compound & symmetry & method & remark & result \\
\hline
TiN(100)/monolayer TiS$_3$ junction & - & ML-r2SCAN+rVV10 with HSE06 band edges & this method failed a lab check & Schottky barrier height for electrons 0.08 eV \\
AgInAl4Se8 & F-43m & ML-r²SCAN & without LO-TO splitting & highest-frequency Γ mode without LO–TO splitting 348 1/cm \\